ML-r2SCAN gives a-Sn<sub>18.2</sub>In<sub>11.3</sub>Al<sub>6.9</sub>O<sub>63.6</sub> (remark: a learned potential made the glass) a zero-frequency dielectric constant of 14.2.

ML-r2SCAN gives a-Si<sub>33</sub>Al<sub>4.9</sub>O<sub>39.1</sub>N<sub>22.9</sub> (remark: a learned potential made the glass) a zero-frequency dielectric constant of 6.00.

ML-r2SCAN predicts that amorphous Ga63Sb37 oxide (remark: a learned potential made the glass) has a zero-frequency dielectric constant of 12.7.

ML-r2SCAN predicts that a-Nb<sub>21.1</sub>Hf<sub>5.3</sub>Ta<sub>2.9</sub>O<sub>70.7</sub> (remark: a learned potential made the glass) has a zero-frequency dielectric constant of 21.2.

ML-r2SCAN predicts that a-Si<sub>31.7</sub>Ca<sub>2.4</sub>O<sub>65.9</sub> (remark: a learned potential made the glass) has a zero-frequency dielectric constant of 4.44.

ML-r2SCAN gives a-Si<sub>0.28</sub>C<sub>0.344</sub>N<sub>0.376</sub>:H (7 at.% H, mass density 2.686 g cm⁻³) (remark: a learned potential made the glass) a zero-frequency dielectric constant of 9.1.

ML-r2SCAN predicts that a-Si<sub>30.3</sub>Ca<sub>2</sub>Ge<sub>1.7</sub>O<sub>66</sub> (remark: a learned potential made the glass) has a zero-frequency dielectric constant of 4.40.

ML-r2SCAN predicts that amorphous germanium-arsenic-tellurium-selenium (24 at.% Ge, 11 at.% As, 55 at.% Te and 10 at.% Se) (remark: a learned potential made the glass) has a zero-frequency dielectric constant of 21.4.

ML-r2SCAN predicts that a-Si<sub>27.8</sub>Zr<sub>8.8</sub>O<sub>43.7</sub>N<sub>19.7</sub> (remark: a learned potential made the glass) has a zero-frequency dielectric constant of 8.4.

ML-r2SCAN predicts that amorphous germanium-silicon-antimony-tellurium (38 at.% Ge, 8 at.% Si, 16 at.% Sb and 38 at.% Te) (remark: a learned potential made the glass) has a zero-frequency dielectric constant of 27.0.

ML-r2SCAN predicts that amorphous Si86Sc14 oxide (remark: a learned potential made the glass) has a zero-frequency dielectric constant of 4.80.

ML-r2SCAN predicts that a-La<sub>21</sub>W<sub>5.8</sub>Ti<sub>5.4</sub>Ba<sub>4</sub>O<sub>63.8</sub> (remark: a learned potential made the glass) has a zero-frequency dielectric constant of 20.7.

ML-r2SCAN predicts that amorphous La61Ti27Nb12 oxynitride with 50% N (remark: a learned potential made the glass) has a zero-frequency dielectric constant of 27.6.

ML-r2SCAN gives a-IGTO (Ga:In:Sn = 91:5:4) (remark: a learned potential made the glass) a zero-frequency dielectric constant of 11.6.

ML-r2SCAN predicts that amorphous Y67Ca33 oxynitride with 34% N (remark: a learned potential made the glass) has a zero-frequency dielectric constant of 19.0.

ML-r2SCAN predicts that amorphous Si62P21Ca17 oxide (remark: a learned potential made the glass) has a zero-frequency dielectric constant of 5.23.